Machine-learning estimates, not calculations

surrogate r²SCAN+rVV10 run on I4/mmm TiGa3(001) on Fm-3m Pt(110) finished: work of separation = 4.97 J/m²